Estimates from a network trained on simulations:

crystal & space group & method & energy of formation [eV/atom] \\
\hline
Ba2YMn3O9 & P-3m1 & ML-r²SCAN+U & -2.65 \\
La(SO4)2Cl & C2/m & ML-r²SCAN+U+rVV10 & -1.85 \\
Ca3ZrTi2N6 & I-4m2 & ML-r2SCAN & -1.60 \\
Ba$_{5}$La$_{2}$SiSb$_{4}$P$_{4}$ & Cm, #8 & ML-r²SCAN+rVV10 & -1.22 \\
ZrIrBi & F-43m & ML-r²SCAN+rVV10 & -0.79 \\
lanthanum molybdenum technetium carbide La$_{5}$MoTcC$_{7}$ & Amm2, #38 & ML-r2SCAN & -0.27 \\
InAsS$_{4}$ & P$\bar{1}$, #2 & ML-HSE06+D3 & -0.31 \\
magnesium indium chloride Mg$_{3}$In$_{2}$Cl$_{8}$ & C2/m, #12 & ML-r²SCAN+rVV10 & -1.84 \\